Learned estimates of DFT results for real and hypothetical materials (not calculations).

## Rb2SiS3 (space group C2/m)
ML-r2SCAN+rVV10 results
conduction-band effective mass: 1.10 m_0

## WO₃(010) with a RuAl(110) overlayer
ML-r2SCAN+rVV10 with HSE06 band edges results
E_c − E_F at the interface: -0.08 eV

## Cs6Sb2HI9Br2 (space group P-1)
ML-GW (G₀W₀@r2SCAN) results
estimated band gap E_g: 4.00 eV

## intermetallic ErPdAl (space group P3̄m1)
ML-r²SCAN results
bulk modulus K: 102 GPa

## AuPb₂ deposited on Si(111), with Ag segregation
ML-r²SCAN results
interfacial energy γ: 0.69 J m-2

## nickel gallium selenide Ni₆GaSe₂ (space group I4mm), (001)-oriented surface
ML-r²SCAN results
surface energy γ: 0.25 J m-2

## intermetallic Mn₂Co (space group I4/mmm)
ML-r²SCAN results
remark: without LO-TO splitting
highest-frequency Γ mode without LO–TO splitting: 273 cm⁻¹

## I4̄2d AgInSe₂(110)/P2₁/m In₆S₇(100)
ML-r2SCAN+rVV10 with HSE06 band edges results
VBO (AgInSe₂ relative to In₆S₇): -0.52 eV

## Ba₁₁Si₆C₆ (space group P2₁/c)
ML-HSE06 results
E_form: -0.24 eV/atom

## cadmium zinc telluride CdZnTe₂ (space group I4̄2d), (211)-oriented surface, from the bulk band edges
ML-r2SCAN+rVV10 results
valence band maximum below the vacuum level: 5.51 eV

## LiC₃O₄N₃ (space group C2/m), Cl_O defect
ML-HSE06 results
remark: further charges may be stable
acceptor level (-/0) above E_v: 1.67 eV

## a-In–Ge–S (15 at.% In, 48 at.% Ge and 37 at.% S)
ML-r2SCAN+D3 results
remark: a learned potential made the glass
estimated electronic gap not counting tail states: 1.40 eV

## Ta-terminated tungsten carbide-type TaN(101̄2) with a Sc(0001) overlayer
ML-r2SCAN+rVV10 results
remark: this method failed a lab check
work of separation W_sep: 3.72 J m-2

## intermetallic V₃Rh₅(100) surface (space group C2/m)
ML-r²SCAN results
electron work function: 4.28 eV

## Ag2Bi2Te3S (space group C2)
ML-r2SCAN+rVV10 results
directionally averaged lattice thermal conductivity κ_l at 300 K for a monoisotopic composition (Peierls–Boltzmann equation, r2SCAN): 0.44 W/(m K)

## Mn(WO₃)₂(010) surface (space group P2₁/c), from the bulk band edges
ML-r2SCAN+U results
valence band maximum below the vacuum level: 5.67 eV

## MgF₂(101) with a Pb(001) overlayer
ML-r2SCAN+rVV10 with HSE06 band edges results
E_c − E_F at the interface: 2.70 eV

## bilayer of Bi₄Te₃Se₃
ML-r2SCAN+rVV10 results
remark: this method failed a lab check
ideal work of separation: 0.292 J m-2

## polar orthorhombic hafnia-type ZrO₂(210) with a Fe(110) overlayer
ML-r2SCAN+rVV10 with HSE06 band edges results
E_c − E_F at the interface: 1.75 eV

## yttrium magnesium telluride Y₆MgTe₅ (space group C2/m)
ML-r2SCAN+rVV10 results
ω_p: 2.83 eV

## TaRh3 on InAs(001)
ML-r²SCAN results
interfacial energy γ: 0.90 J m-2

## Ta₅Si₃ deposited on BAs(001)
ML-r²SCAN results
interfacial energy γ: 1.59 J m-2

## strontium zirconium titanium oxide Sr₈ZrTi₇O₂₄ (space group I4mm), vacancy-mediated O self-diffusion, ion charge: -2, path: the easiest
ML-r2SCAN on a learned potential's paths results
diffusion barrier: 0.62 eV

## face-centered cubic Mg, Si in dilute solid solution
ML-r²SCAN results
solution energy relative to the elemental solute: 0.09 eV